Machine-learning estimates, not calculations

compound  theory  remark  result
tetragonal TiH₂(112) grown on cubic HfN(100)  ML-r²SCAN+rVV10  -  ideal work of separation (W_sep) 1.92 J/m²
rutile RuO₂(101) grown on cubic ZrMo₂(110)  ML-r²SCAN+rVV10  -  ideal work of separation (W_sep) 4.92 J/m²
stannite Cu₂CdSnTe₄(001) grown on PbFCl-type CaHBr(001)  ML-r²SCAN+rVV10  -  ideal work of separation (W_sep) 0.17 J/m²
Y(0001)/HfO₂(101) (tetragonal zirconia type)  ML-r²SCAN+rVV10  this method failed a lab check: a work of adhesion's change between two substrates  separation work 2.13 J/m²
rhombohedral KLaS₂(0001) grown on zinc-blende ZnTe(111)A  ML-r²SCAN+rVV10  -  ideal work of separation (W_sep) 0.29 J/m²
Fd-3m LiGa(111) on Pm-3m TiTc(100)  ML-r²SCAN+rVV10  -  ideal work of separation (W_sep) 2.52 J/m²
Al(111)/rock salt-structured TaC(110)  ML-r²SCAN+rVV10  this method has passed no lab check, and failed one on pairs that react  separation work 3.66 J/m²
hexagonal WC(112̄0) grown on bcc K(110)  ML-r²SCAN+rVV10  -  ideal work of separation (W_sep) 1.3 J/m²